These calculated values have been blurred a little, so none is exact.

For 1L-Bi$_{2}$Te$_{2}$Se/1L-SnSe$_{2}$, the electron barrier from the lower sheet into the upper expected from approximate r2SCAN+rVV10 with HSE06 band edges is -0.2 eV.
What does approximate r2SCAN+rVV10 with HSE06 band edges give for the electron barrier from the lower sheet into the upper of 1L-AlOCl/1L-PdS$_{2}$? 2.54 eV.
With exchange and correlation described by approximate r2SCAN+rVV10 with HSE06 band edges, the electron barrier from the lower sheet into the upper for 1L-BiTeBr/1L-WSeS is -1.4 eV.
The value we adopt for the approximate r2SCAN+rVV10 with HSE06 band edges electron barrier from the lower sheet into the upper of 1L-HfSe$_{2}$/1L-GaSe is -0.9 eV.
Density functional theory with approximate r2SCAN+rVV10 with HSE06 band edges puts the electron barrier from the lower sheet into the upper for 1L-HfS$_{2}$/1L-SiH at about -2.19 eV.
